Estimates, from a fitted model

For each compound: ML-estimated melting temperature [K]; ML-estimated bulk modulus [GPa]; ML-estimated highest zone-center phonon frequency [cm⁻¹]; ML-estimated formation enthalpy [eV atom⁻¹]
ytterbium diiodide (YbI₂) is 1082 17 130 -1.75
Ba₃NaI₇ is 901 19 130 -1.97
Hf5Si3 is 2824 150 390 -0.85
hexagonal CeS₅ [No. 191] is 970 27 510 -1.10
Br₄Hf is 685 12 260 -1.58
LuAl₂I₉ is 654 10 340 -1.04
TlCd₃Pd₃F₁₉ is 792 31 580 -1.78
lithium dimolybdate (Li₂Mo₂O₇) is 891 40 970 -2.14
Hf₀.₉Pr₀.₁C₀.₉₄ is 3624 230 630 -1.02
hexagonal TbSiAg [No. 189] is 1770 100 290 -0.64
IrPt9 is 1894 280 180 0.05
Sr₄Cu₃GeF₁₈ is 1160 62 620 -3.14
Rb₂In₃AgSe₆ is 1056 25 240 -0.85
Sn₄.₀₀₈P₂.₇₂Si₀.₂ is 815 49 320 -0.14
Na₃Hf₂Fe₃Cl₂₀ is 654 17 370 -1.60
PdNb₁₂ is 2139 190 250 -0.06
orthorhombic KAl₂ [No. 74] is 897 37 340 -0.06
WSO is 1798 100 640 -1.40
CeBe₅ is 1818 90 760 -0.15
SbCl is 497 17 230 -0.55
Hf(VSi)₆ is 2120 180 500 -0.59
Rb₃PrF₆ is 1267 31 410 -3.48
Tm₂₆Hf₈Sb₉ is 1918 65 180 -0.65
Pt₀.₉Rh₀.₁ is 1879 270 190 0.02